YbB6 [Pm-3m], (110) surface / ML-RPBE / energy of hydrogen adsorption with the revised Perdew–Burke–Ernzerhof (RPBE) functional: -0.80 eV
CoNiAu4O10 [P-1], (010) surface / an ML model of the study of adsorption in HSE06 (starting from r2SCAN's structures) / energy of hydrogen adsorption with the Heyd–Scuseria–Ernzerhof (HSE06) functional: -2.37 eV
(213̄1)-oriented HfMn₂ surface [P6/mmm, No. 191] / ML-RPBE / RPBE-calculated adsorption energy E_ads for OH: -1.84 eV
(1 0 1)-oriented CdZnSiTe₄ surface [I4̄, No. 82] / an ML model of the study of adsorption in HSE06 (starting from r2SCAN's structures) / energy of oxygen adsorption with the Heyd–Scuseria–Ernzerhof (HSE06) functional: 0.95 eV
(1 0 0)-oriented SrAg₁₁ surface [I4₁/amd, No. 141] / ML-DFT-r2SCAN / E_ads of CO (r2SCAN): -0.65 eV
(0 0 1)-oriented Cr₂MnRu surface [P4mm, No. 99] / ML-DFT-r2SCAN / r²SCAN adsorption energy of H: -0.60 eV
(101̄1)-oriented NdPt₃Ga₂ surface [P6/mmm, No. 191] / ML-DFT-r2SCAN / E_ads of NH₃ (r2SCAN): -1.05 eV
Ba3Hf2O7 [Ccce], (010) surface / an ML model of the study of adsorption in HSE06+D4 (starting from r2SCAN's structures) / F adsorption energy (HSE06+D4): 0.80 eV
VNi3Zn2 [P4/mmm], (201) surface / an ML model of the study of adsorption in HSE06 (starting from r2SCAN's structures) / energy of hydrogen adsorption with the Heyd–Scuseria–Ernzerhof (HSE06) functional: -0.94 eV
(1 1 2)-oriented RhPtZn₂ surface [P4/mmm, No. 123] / ML-DFT-r2SCAN / r²SCAN adsorption energy of H: -0.65 eV
(1 1 0)-oriented Y₄ZnAl₁₂ surface [Im3̄m, No. 229] / an ML model of the study of adsorption in HSE06+D4 (starting from r2SCAN's structures) / H adsorption energy (HSE06+D4): -0.60 eV
(112̄3)-oriented Er₃Nb₂Co₇ surface [R3̄m, No. 166] / an ML model of the study of adsorption in HSE06 (starting from r2SCAN+rVV10's structures) / E_ads of CO (HSE06): -2.97 eV
(1 0 1̄)-oriented La₃AmGa₂Ag₂Te₁₀ surface [P2₁, No. 4] / an ML model of the study of adsorption in HSE06+D4 (starting from r2SCAN+rVV10's structures) / S adsorption energy (HSE06+D4): -0.36 eV
(1 0 4)-oriented Fe₃IrAl₄ surface [P4/mmm, No. 123] / ML-BEEF-vdW, on RPBE's structures / adsorption energy ΔE_S calculated with the BEEF-vdW functional: -1.94 eV
(0001)-oriented V₄GaAgC₂ surface [P3m1, No. 156] / ML-RPBE / RPBE-calculated adsorption energy E_ads for COOH: -0.18 eV
(0 1 1)-oriented Mn₆Ge₂B surface [Amm2, No. 38] / ML-DFT-r2SCAN / r²SCAN adsorption energy of N: -1.12 eV